ML-PBEsol+U predicts that NpPS4 [I41/acd] has a low-frequency dielectric constant of 11.7.